Er2UO6 (#150) / ML-r2SCAN / bulk modulus 155 GPa
Zr2Mg (#139) / ML-PBEsol + spin-orbit coupling / resistivity ρ at 300 K 48 μΩ·cm
Dy2AgPt (#225) / ML-r2SCAN / resistivity ρ at 300 K 19 μΩ·cm
TaSc2Au (110) surface (#7) / ML-RPBE / COOH adsorption energy (RPBE) -2.5 eV
tin sesquisulfide (001) [Pnma] covered by germanium monosulfide (001) [Pnma] / ML-r2SCAN+rVV10 with HSE06 band edges / VBO (GeS − Sn2S3) 0.4 eV
interface between rhodium(111) and yttrium tantalate (010) / ML-r2SCAN+rVV10 (remark: this method failed a lab check) / interfacial work of separation 0.9 J/m²
AgCdF4 (#140) / ML-r2SCAN / hole eff. mass 14 m_e
amorphous scandium boron lanthanum germanium oxide (Sc0.64B0.21La0.11Ge0.04O1.52) / ML-r2SCAN+rVV10 (remark: a learned potential made the glass) / ρ 4.0 g cm⁻³